Estimated by a model fitted to DFT

compound; symmetry; system; functional; remark; result
zinc telluride; -; Al substitutional on Zn paired with the Zn vacancy (AlZn–VZn); ML-predicted HSE06 hybrid DFT; -; complex binding energy (energy released on pairing) for Al(Zn)⁺ + V(Zn)⁻ → (Al(Zn)–V(Zn))⁰ 0.47 eV
α-quartz SiO2; P3221; Fe on Si's site next to Y on Si's site; ML-estimated HSE06 hybrid DFT; -; complex binding energy (energy released on pairing) for Fe(Si)⁺ + Y(Si)⁺ → (Fe(Si)–Y(Si))²⁺ 0.46 eV
germanium; -; substitutional I paired with substitutional Mg (IGe–MgGe); ML-estimated HSE06 hybrid DFT; shallow levels aren't counted; donor level (+/0) above E_v 0.65 eV
Al; Fm-3m; F migration by the vacancy mechanism, fcc, on Al's site, paired with a vacancy of Al; estimated r2SCAN meta-GGA; -; migration barrier 0.92 eV
monoclinic hafnium oxide; -; Lu substitutional on Hf paired with the Hf vacancy (LuHf–VHf); ML-estimated HSE06 hybrid DFT; -; complex binding energy (energy released on pairing) for Fermi level at the host's own trapped hole's level 0.09 eV
4H-SiC; P63mc; Al on C's site next to interstitial Co; ML-estimated HSE06 hybrid DFT; shallow levels aren't counted; donor level (+/0) above E_v 1.41 eV
monoclinic HZO; Pc; Fe substitutional on Zr paired with a Mg substitutional on Hf (FeZr–MgHf), atomically ordered alloy; ML-HSE06 hybrid DFT; -; complex binding energy (energy released on pairing) for Fe(Zr)⁰ + Mg(Hf)⁻ → (Fe(Zr)–Mg(Hf))⁻ 0.62 eV
cubic carbon; Fd-3m; substitutional Mg paired with an interstitial Cu atom (Mg(C)–Cu(i)); ML-HSE06 hybrid DFT; shallow levels aren't counted; donor level (+/0) above E_v 1.49 eV
tetragonal strontium titanate; -; Fe substitutional on Ti paired with a S substitutional on O (FeTi–SO); ML-HSE06 hybrid DFT; -; complex binding energy (energy released on pairing) for Fe(Ti)⁰ + S(O)⁶⁺ → (Fe(Ti)–S(O))⁶⁺ 0.65 eV
GaN; P63mc; Br migration by the vacancy mechanism, wurtzite, on N's site, paired with a vacancy of N, charge -1; estimated r2SCAN meta-GGA; -; migration barrier 4.34 eV
silicon; -; substitutional Sn paired with an interstitial vanadium atom; ML-predicted HSE06 hybrid DFT; shallow levels aren't counted; double donor level (2+/+) above E_v 0.4 eV
rhombohedral lithium tantalate; R3c; In diffusing interstitially, rhombohedral, 3+ charge state; ML-HSE06 hybrid DFT; -; migration barrier 2.11 eV
rutile titanium dioxide; -; As substitutional on O paired with a B substitutional on Ti (AsO–BTi); ML-predicted HSE06 hybrid DFT; -; complex binding energy (energy released on pairing) for Fermi level at the host's own trapped hole's level 1.93 eV
tetragonal tin dioxide; P42/mnm; vacancy-assisted diffusion of substitutional As on O sites, rutile, 1+ charge state; surrogate HSE06 hybrid DFT; -; migration barrier 2.61 eV
cubic boron nitride; F-43m; interstitial Co atom paired with an interstitial Cu atom (Co(i)–Cu(i)); ML-estimated HSE06 hybrid DFT; shallow levels aren't counted; donor level (+/0) below E_c 1.84 eV
2H-tungsten disulfide; P63/mmc; Mo substitutional on W paired with a Sc substitutional on W (MoW–ScW); ML-estimated HSE06 hybrid DFT; shallow levels aren't counted; double acceptor level (−/2−) above E_v 0.64 eV
C-type scandium oxide; -; Ca substitutional on Sc paired with an interstitial H atom (Ca(Sc)–H(i)); ML-HSE06 hybrid DFT; -; complex binding energy (energy released on pairing) for neutral defects 5.21 eV
beta-silicon nitride; -; C substitutional on Si paired with an In substitutional on Si (CSi–InSi); ML-HSE06 hybrid DFT; -; complex binding energy (energy released on pairing) for C(Si)²⁻ + In(Si)⁻ → (C(Si)–In(Si))³⁻ -0.3 eV
cubic yttrium oxide; Ia-3; Y vacancy paired with an interstitial Mn atom (V(Y)–Mn(i)); ML-HSE06 hybrid DFT; shallow levels aren't counted; transition level (2+/0) below E_c 4.3 eV
rutile germanium dioxide; -; Ga substitutional on Ge paired with a Nb substitutional on Ge (GaGe–NbGe); estimated HSE06 hybrid DFT; -; complex binding energy (energy released on pairing) for Ga(Ge)⁻ + Nb(Ge)⁺ → (Ga(Ge)–Nb(Ge))⁰ 0.52 eV
CoSi2; Fm-3m; S migration by the vacancy mechanism, fluorite-type, on Co's site, paired with a vacancy of Co; ML-estimated r2SCAN meta-GGA; -; migration barrier 2.88 eV
sinoite (disilicon dinitride oxide); -; C substitutional on Si paired with a Na substitutional on Si (CSi–NaSi); ML-predicted HSE06 hybrid DFT; shallow levels aren't counted; donor level (+/0) above E_v 0.81 eV
magnesium oxide; -; Li substitutional on Mg paired with an interstitial Fe atom (Li(Mg)–Fe(i)); surrogate HSE06 hybrid DFT; -; complex binding energy (energy released on pairing) for neutral defects 5.35 eV
sapphire (alumina); -; F substitutional on O paired with a Na substitutional on Al (FO–NaAl); surrogate HSE06 hybrid DFT; shallow levels aren't counted; double donor level (2+/+) above E_v 0.28 eV